Neural-network predictions:

Compound & Space group & Method & Electron-polaron binding energy Eb [meV] \\
\hline
K₂Ba₃Ag₄O₆ & No. 164 & ML-r2SCAN+rVV10 and r2SCAN & 101 \\
HfMoWS₄O₄ & No. 62 & ML-r²SCAN & 78 \\
Cs₂MgGeTe₄ & No. 70 & ML-r2SCAN+rVV10 and r2SCAN & 27 \\
LiSmS₂ & No. 166 & ML-r²SCAN & 76 \\
BeGa₂Te₂ & No. 141 & ML-r²SCAN & 5 \\
C₁₁H₁₄OS & No. 2 & ML-r²SCAN & 112 \\
Ba₂CaZr₂O₇ & No. 139 & ML-r²SCAN & 188 \\
Sr₃HgHf₄O₁₂ & No. 6 & ML-r²SCAN & 156 \\
Ca₈NbSbN₆ & No. 14 & ML-r²SCAN & 67 \\
CoSbO₄ & No. 12 & ML-r2SCAN+U & 126 \\
BaSeOTe & No. 2 & ML-r2SCAN+rVV10 and r2SCAN & 40 \\
Rb2TiTeO6 & Fm-3m & ML-r²SCAN & 150 \\
BaNb₃RhO₈ & No. 57 & ML-r²SCAN & 120 \\
Hg₄OF₆ & No. 137 & ML-r²SCAN & 76 \\
C₁₇H₁₂BrNO & No. 2 & ML-r2SCAN+rVV10 and r2SCAN & 77 \\
GeSb₄S₇ & No. 11 & ML-r2SCAN+rVV10 and r2SCAN & 31 \\